Input parameters for Sr2Ca2Se2OF2: ML-estimated atomic volume = 20.1 Å³ per atom
Input parameters for InClO4: ML-estimated refraction index = 1.56
Input parameters for Cs0.6Rb1.4NiN2 (cesium rubidium nickel nitride): ML-estimated bandgap = 1.48 eV
Input parameters for the Sc-V compound ScV2: ML-estimated bulk modulus B = 114 GPa